Rough figures, taken from calculations and perturbed at random.

Applied to the interface of AlGaAs (25% Al) with GaAsP (37.5% P), strained to GaAs (001), approximate HSE06 with spin–orbit coupling gives the electron barrier from the first layer into the second as about -0.11 eV.
Approximate HSE06 binding energy (positive if they attract) (between neutral defects) for a pair made of Be on the B site and Be on the B site in BN (boron nitride) (F$\bar{4}$3m, cubic) (remark: a level of Be_B–Be_B(0) may be missing): 1.12 eV.
With the approximate r2SCAN functional, the upper bound on the migration barrier (within the (2 0 -1) plane) for Au migration by the interstitial mechanism in Al2O3 (C2/m, θ-phase, charge -1) (remark: In r2SCAN a form with the displaced host atom further from the guest, or the host further rearranged, lies up to 0.5 eV below the lowest compact form) works out to 3.36 eV.
The work of separation obtained with approximate r2SCAN+rVV10 for Ni$_{3}$Si(100) deposited on TiO$_{2}$(112) [I4$_{1}$/amd] (remark: this method failed a lab check: work of separation) is about 1.5 J/m².
System: a bilayer with SnS on top of MoSeS; functional: approximate r2SCAN+rVV10 with HSE06 band edges; electron barrier from the lower sheet into the upper: about 1.21 eV.
Within the approximate HSE06 approximation, the binding energy (positive if they attract) (between neutral defects) for a pair made of C on the S site and C on the S site in molybdenite (molybdenum disulphide) (P6$_{3}$/mmc, hexagonal) takes the value about 0.69 eV.
The short answer is that the approximate HSE06 (Ansatz, unrelaxed, k points: 2, spin: True) segregation energy from the bulk for B for Si in plane 1 (site 1, with 3 Co and 2 Si as neighbours) at a contact of amorphous Co0.50Si0.50 on Si, sample 1 is -0.65 eV.
Approximate r2SCAN puts the lowest energy found relative to the nearest pair (charge -1, 3.85 Å apart) for a pair made of a substitutional B atom and a substitutional Sn atom in silicon-I at -0.27 eV.
According to approximate r2SCAN, the lowest energy found relative to the nearest pair (charge +2, 3.73 Å apart) for a pair made of O on the N site and Sn on the Ga site in wurtzite gallium nitride equals about -0.1 eV.
Evaluating the hole barrier for Cmcm CaAg(001) on Pm-3m KZnF3(110) (remark: this method failed a lab check: a barrier's change between two metals on one substrate) with approximate r2SCAN+rVV10 with HSE06 band edges gives about 4.8 eV.
The shift of the electron barrier obtained with approximate r2SCAN (VASP, relaxed) for Si-site Se at the junction of amorphous Ti$_{0.50}$(Si,Ge)0.50 with Si$_{0.5}$Ge$_{0.5}$ (sample no. 2, layer 5, site no. 1, local environment: 2 Ge, 2 Si) is about -0.47 eV.
For CaMg$_{2}$As$_{2}$(0001) covered by CuAl(001) (remark: this method failed a lab check: a barrier's change between two metals on one substrate), the approximate r2SCAN+rVV10 with HSE06 band edges hole barrier is about 0.79 eV.
For a pair made of S on the C site and interstitial O in 4H-silicon carbide, approximate HSE06 gives the binding energy (positive if they attract) (Fermi level at the conduction band's bottom) as 1.39 eV.
Result for a vacancy of Ga next to interstitial H in zinc-blende GaP (F-43m), approximate HSE06 level, transition level below conduction band (0/-1): 1.71 eV.
System: a pair made of a substitutional In atom and a substitutional P atom in diamond-cubic germanium (Fd$\bar{3}$m, cubic); functional: approximate HSE06; binding energy (positive if they attract) (between neutral defects): 1.86 eV.
Turning to a pair made of P on the Te site and a missing Te atom in zincblende zinc telluride (remark: P_Te–v_Te can rearrange into a lower defect; v_Te can rearrange into a lower defect), the approximate HSE06 binding energy (positive if they attract) (between neutral defects) amounts to 1.57 eV.
If you need the valence offset (film less substrate) for P-4m2 Si3Ge(110) [diamond structure (100)] on I4/mmm Sr3Ti2O7(001), approximate r2SCAN+rVV10 with HSE06 band edges gives 3.0 eV.
